Within ML-r2SCAN, neutral Va_Si in cubic silicon(IV) selenide (SiSe2) (space group Fd-3m) (μ_Si at the Si-rich limit) is found to have a defect formation energy of 2.37 eV. Within ML-r2SCAN, neutral Va_N in cubic GaZr7N8 (space group Fm-3m) (μ_N at the N-rich limit) is found to have a defect formation energy of 2.55 eV. Within ML-r2SCAN, neutral Va_Zr in orthorhombic BaSrZr2O6 (space group Cmmm) (μ_Zr at the Zr-rich limit) is found to have a defect formation energy of 15.72 eV. Within ML-r²SCAN+rVV10, neutral Va_S in monoclinic CaSiAs2S6 (space group C2) (μ_S at the S-rich limit) is found to have a defect formation energy of 1.37 eV. Within ML-r2SCAN, neutral Va_Cr in cubic CrRh3 (space group Pm-3m) (μ_Cr at the Cr-rich limit) is found to have a defect formation energy of 2.54 eV. Within ML-r2SCAN, neutral Va_S in hexagonal Sc2Te2S (space group P6_3/mmc) (μ_S at the S-rich limit) is found to have a defect formation energy of 4.70 eV. Within ML-r2SCAN, neutral Va_Au in orthorhombic LaPtAu (space group Pmma) (μ_Au at the Au-rich limit) is found to have a defect formation energy of 1.02 eV. Neutral Va_Se in orthorhombic Cs3FeSe3 (space group Cmce) (μ_Se at the Se-rich limit) was studied in ML-r²SCAN+rVV10, where its defect formation energy equals 3.22 eV. Neutral Va_O in monoclinic Ag4Ni2Si3O10 (space group C2/c) (μ_O at the O-rich limit) was studied in ML-r²SCAN+U, where its defect formation energy equals 3.98 eV. Neutral Va_Ni in tetragonal ScNi3 (space group P-4m2) (μ_Ni at the Ni-rich limit) was studied in ML-r2SCAN, where its defect formation energy equals 1.06 eV. Within ML-r²SCAN+rVV10, a neutral Se vacancy in NaCuSe (space group P4/nmm) (Se-rich) is found to have a defect formation energy of 3.04 eV. Neutral Va_In in tetragonal Ni2PtIn (space group P4/mmm) (μ_In at the In-rich limit) was studied in ML-r2SCAN, where its defect formation energy equals 2.37 eV.